Estimated by a model fitted to DFT

compound; theory; W_sep [J m⁻²]
P-3m1 ZrS2(0001) on R-3m Bi2Te2Se(0001); estimated r²SCAN+rVV10; 0.24